Q: What does ML-optB86b-vdW give for monoclinic Ti2GeN in C2/m?
A: The volume is 12.7 Å³ per atom.

Q: What does ML-r²SCAN+rVV10 give for rhombohedral MoSi2N4 in R3m?
A: The volume is 10.5 Å³ per atom.

Task: estimate the ML-r²SCAN+rVV10 result for C12H12LiNTe3S in P21.
Answer: volume 12.9 Å³ per atom

Task: estimate the ML-DFT-r2SCAN result for rhombohedral SeCo6Ga12 in R-3m.
Answer: volume 14.9 Å³ per atom

Task: estimate the ML-DFT-r2SCAN result for Ca4SbGe3 in Pmm2.
Answer: volume 26.3 Å³ per atom

Q: What does ML-DFT-r2SCAN give for monoclinic Ir4RhSi2 in C2/m?
A: The volume is 13.8 Å³ per atom.

Q: What does ML-DFT-r2SCAN give for monoclinic CdBi2O in P2/m?
A: The volume is 26.0 Å³ per atom.

Q: What does ML-DFT-r2SCAN give for Ti9CaAl2 in P4/mmm?
A: The volume is 18.2 Å³ per atom.